Estimated by a model fitted to DFT

formula  method  remark  work of separation [J/m²]
cubic MgAu(111) deposited on cubic SiGe(110)  ML-estimated r²SCAN+rVV10  this method failed a lab check: work of separation  1.92
hexagonal Cd(0001) deposited on orthorhombic CaTiO<sub>3</sub>(100)  ML-estimated r²SCAN+rVV10  this method failed a lab check: work of separation  0.56
Fm-3m InTe(111) on Fd-3m LaRu2(100)  ML-estimated r²SCAN+rVV10  -  2.32
tetragonal KrF<sub>2</sub>(101) deposited on orthorhombic ThSe<sub>2</sub>(100)  ML-estimated r²SCAN+rVV10  -  2.17
hexagonal Hf(0001) deposited on hexagonal Co(10-11)  ML-estimated r²SCAN+rVV10  -  4.72
cubic VN(100) deposited on cubic RhSi(100)  ML-estimated r²SCAN+rVV10  -  1.75
hexagonal Mg(0001) deposited on cubic HfO<sub>2</sub>(111)  ML-estimated r²SCAN+rVV10  this method failed a lab check: work of separation  0.57
tetragonal Mo<sub>5</sub>Ge<sub>3</sub>(110) deposited on cubic Nb<sub>3</sub>Al<sub>2</sub>C(110)  ML-estimated r²SCAN+rVV10  -  4.15
cubic BeS(100) deposited on rhombohedral Fe<sub>2</sub>O<sub>3</sub>(10-11)  ML-estimated r²SCAN+rVV10  -  1.83
tetragonal Nb<sub>21</sub>S<sub>8</sub>(100) deposited on tetragonal ZrH<sub>2</sub>(101)  ML-estimated r²SCAN+rVV10  -  2.42
Fm-3m Co2MnGa(100) on Fm-3m Ag(100)  ML-estimated r²SCAN+rVV10  -  3.24
tetragonal Ta<sub>2</sub>Ni(110) deposited on tetragonal CoGa<sub>3</sub>(111)  ML-estimated r²SCAN+rVV10  -  4.1
rock salt-type KCl(110) covered by Ir(001)  ML-estimated r²SCAN+rVV10  this method failed a lab check: a work of adhesion's change between two substrates  0.65
Fm-3m Pb(100) on P63/mmc V2AlC(0001)  ML-estimated r²SCAN+rVV10  -  2.64
fcc Pt(100) deposited on orthorhombic TaVO<sub>5</sub>(100)  ML-estimated r²SCAN+rVV10  this method failed a lab check: work of separation  0.57
orthorhombic perovskite-type NaTaO<sub>3</sub>(010) covered by AgMg(110)  ML-estimated r²SCAN+rVV10  this method failed a lab check: a work of adhesion's change between two substrates  0.73